Estimates, from a fitted model

Each compound, then its ML-estimated enthalpy of formation [eV per atom]
CeInO3 is -2.90
Fe1.0128Ru0.0102Sb is -0.08
ErHoO3 is -3.91
B6H4S4 is -0.24
SbNCl6O2 is -0.57
SiNiO3 is -2.38
Ni16Te7 is -0.20
BiS0.05Se0.95I is -0.36
Pr4Bi2O is -1.56
neodymium digermanate (Nd2Ge2O7) is -2.90
F2IO2Tl is -1.11
Eu2Si3Te2O13 is -2.66
La3Ho2Ni3C7 is -0.46
NaH3SeO5 is -1.17
SrH2O2 is -2.01
iron triiodide (FeI3) is -0.30